Approximate values from a learned model for real and hypothetical materials:

MgGaSiAs$_3$ (P222$_1$) was studied in ML-HSE06 with spin-orbit coupling where it matters, over all directions, where its mean electron mass equals 0.256 m_e. Ca$_2$GeS$_4$ (P6/mmm) was studied in ML-DFT-r2SCAN, where its mean electron mass equals 0.60 m_e. Ac4Si2PO8Cl (P21/m) was studied in ML-r2SCAN+rVV10, where its mean electron mass equals 1.16 m_e. Within ML-DFT-r2SCAN, SrLi$_6$Ti$_4$O$_{12}$ (Fdd2) is found to have a mean electron mass of 3.2 m_e.